Estimates for ideal, clean interfaces

Within ML-r²SCAN+rVV10, P4/mbm V3B2(100) on Pnnm RuAs2(001) (remark: this method failed a lab check: work of separation) is found to have a W_sep of 4.41 J m-2.

YZn(100) grown on CuAl2(211) was studied in ML-r²SCAN+rVV10, where its W_sep equals 2.83 J m-2.